Within an ML model of the study of adsorption in HSE06 (starting from r2SCAN's structures), the (101̄2) face of gallium vanadium oxide GaV₃O₉ (P6₃/m) is found to have an adsorption energy of H2O by HSE06 of -0.95 eV.
Within ML-BEEF-vdW, on RPBE's structures, the (130) face of Mo-Co-Ag compound Mo₃CoAg₃ (Cmcm) is found to have an adsorption energy of H by BEEF-vdW of -0.48 eV.
Within ML-RPBE, the (111) surface of MgHf4Rh5 (P4/mmm) is found to have an adsorption energy of OH by RPBE of -1.64 eV.
The (100) surface of SnRhAsF (I-4m2) was studied in ML-BEEF-vdW, on RPBE's structures, where its adsorption energy of S by BEEF-vdW equals -0.34 eV.
Within an ML model of the study of adsorption in HSE06 (starting from r2SCAN's structures), the (010) face of Ga-Fe-Cu-Pd compound GaFe₃Cu₉Pd₃ (Cmcm) is found to have an adsorption energy of O by HSE06 of 0.97 eV.
Within ML-r²SCAN, the (001) face of lanthanum manganese carbide LaMnC (P4/nmm) is found to have an adsorption energy of HCOO by r2SCAN of -3.64 eV.
Within an ML model of the study of adsorption in HSE06+D4 (starting from r2SCAN+rVV10's structures), a tetragonal Cr₅Si₃(100) slab is found to have an adsorption energy of O by HSE06+D4 of -1.31 eV.
Within ML-BEEF-vdW, on RPBE's structures, a Ge₃Se₄(201) slab (C2/m) is found to have an adsorption energy of O by BEEF-vdW of 1.11 eV.
a RuOS(100) slab (P2₁3) was studied in ML-RPBE, where its adsorption energy of H by RPBE equals -0.29 eV.
Within ML-RPBE, the (112̄0) face of Zr-Ni-Ga compound Zr₆NiGa₂ (P6̄2m) is found to have an adsorption energy of OH by RPBE of -2.31 eV.
a Rh₃Te₃S(101̄1) slab (R3̄) was studied in ML-RPBE, where its adsorption energy of C by RPBE equals 3.60 eV.
The (100) surface of AuIn2Te (Pmn21) was studied in ML-RPBE, where its adsorption energy of O by RPBE equals 0.99 eV.